ML-r2SCAN gives CuInZrSe2S [Cmcm] a hole mass of 0.47 m_e. ML-HSE06 with spin–orbit coupling predicts that AlSb/Hg0.375Zn0.625Se0.625Te0.375 on GaSb(110) (remark: this method failed a lab check) has an electron barrier from the first layer into the second of -1.19 eV. ML-r2SCAN gives SrMgNiGe2 [I-4m2] a shear modulus of 45.5 GPa. ML-PBEsol gives tetragonal Ca2MgNiSnIr2(112) surface [P4/mmm] a surface energy of 1.16 J/m2. ML-r2SCAN gives rhombohedral K10MgHf3Mo12O48 [R-3] a formation energy of -2.47 eV/atom. ML-r²SCAN with HSE06 band edges predicts that a Sc_i center in tetragonal BaCaAsF [P4/nmm] (remark: further charges may be stable) has a transition level above valence band (+1/0) of 1.91 eV. ML-r²SCAN+rVV10 with HSE06 band edges predicts that ZnS(110) (F-43m) with a LaTe(100) (Fm-3m) overlayer (remark: this method failed a lab check) has an electron barrier of 0.83 eV. ML-r²SCAN+rVV10 predicts that monoclinic Na2MnCrTe4 [P2/m] has an estimated band gap of 0.00 eV. ML-r²SCAN+U predicts that orthorhombic FrCo(SeO3)2(100) surface [Pnma] (from the bulk band edges) has an ionization potential of 6.53 eV. ML-r²SCAN+rVV10 gives B-terminated CuAl2-type Ta2B(001) with an Ir(111) overlayer (remark: this method failed a lab check) a work of separation of 5.40 J/m². ML-r2SCAN predicts that orthorhombic Y2Ga2Sn [Cmcm] has a plasma frequency of 3.11 eV. ML-r²SCAN+rVV10 predicts that the (001) surface of GdCoAl5 [Cmcm] has a surface energy of 1.65 J/m2. an ML model of a dielectric-dependent hybrid with spin–orbit coupling gives the β-(InxGa1−x)2O3 (x = 0.25)–β-(AlxGa1−x)2O3 (x = 0.375) heterointerface grown on β-Al1.25In0.25Ga0.5O3(001) (remark: this method failed a lab check) an electron barrier from the first layer into the second of 1.05 eV. ML-r2SCAN gives orthorhombic MnNi6Rh5(010) surface [Cmmm] an adsorption energy of O by r2SCAN of -0.11 eV. ML-r²SCAN+rVV10 gives tetragonal Ag4Au4Sn(001) surface [I4/mmm] a work function of 4.63 eV. ML-r2SCAN predicts that PdCu8Sn2 [Immm] has a plasma frequency of 5.91 eV. ML-r2SCAN predicts that monoclinic Mg6Zr6Ga5Pt2Au2 [Pm] has a formation energy of -0.65 eV/atom. ML-r²SCAN+rVV10 with HSE06 band edges predicts that SiS2(100) (Ibam) with a Cu(100) (Fm-3m) overlayer (remark: this method failed a lab check) has an electron barrier of 1.13 eV. ML-r²SCAN+rVV10 with HSE06 band edges predicts that Mg on Ga's site in InGa2As3 [Cc] (remark: further charges may be stable) has a transition level above valence band (0/-1) of 0.01 eV. ML-r²SCAN+rVV10 with HSE06 band edges gives a V_Nb center in orthorhombic K2LiNbS4 [Fddd] (remark: further charges may be stable) a transition level above valence band (0/-1) of 2.38 eV. ML-r²SCAN+rVV10 with HSE06 band edges gives BaCu2Se2(100) (Pnma) deposited on Ba3Nb2O8(01-12) (R-3m) a valence offset (film less substrate) of 3.38 eV. ML-r2SCAN predicts that a-HfAlLaTiOx (Hf:Al:La:Ti = 30:28:26:16) (remark: a learned potential made the glass) has a static dielectric constant of 18.8. ML-HSE06 predicts that tetragonal CrIn2Ag3Sn2S10 [P4122] has a formation energy of -0.56 eV/atom. ML-r²SCAN with HSE06's shift gives a-Si-Al-Zr-O-N (cation ratio Si:Al:Zr = 45:42:13, N/(N+O) = 0.34) (remark: a learned potential made the glass; this method failed a lab check) an estimated Tauc gap of 4.12 eV. ML-r²SCAN+rVV10 gives tetragonal Ga2Ge3Se(100) surface [I-4m2] a surface energy of 0.92 J/m2. ML-r²SCAN+rVV10 gives triclinic C32H26Ge2O2S4 [P-1] a hole mass of 5.6 m_e. ML-r2SCAN gives orthorhombic Li3Rh [Pmmm] an estimated band gap of 0.00 eV. ML-r2SCAN gives orthorhombic WIrSi [Pnma] a formation energy of -0.40 eV/atom. ML-r²SCAN+U predicts that a V_O (q = 0) center in monoclinic CaLaCrTiO6 [Pc] (μ_O at the O-rich limit) has a formation energy of 5.81 eV. ML-r²SCAN+rVV10 gives amorphous hafnium titanium silicon oxide (Hf0.48Ti0.3Si0.22O2) (remark: a learned potential made the glass) a Young's modulus of 117 GPa. ML-r²SCAN+U gives the (112) surface of K2NaNiF6 [I4/mmm] (from the bulk band edges) an ionization potential of 7.26 eV. ML-r2SCAN predicts that cubic Laves phase ThMg2(311) surface has a work function of 3.46 eV.